Estimated by a model fitted to DFT

Calculations on Nᵢ–Hᵢ in 2H-aluminium nitride with estimated HSE06 hybrid DFT yield an Eb (positive means attraction) for Hᵢ⁺ + Nᵢ⁰ → (Hᵢ-Nᵢ)⁺ of 1.19 eV.
With surrogate HSE06 hybrid DFT, we obtain for Hᵢ–Ba_Ga in wurtzite gallium(III) nitride an Eb (positive means attraction) for Ba_Ga⁰ + Hᵢ⁺ → (Ba_Ga-Hᵢ)⁺ of 1.07 eV.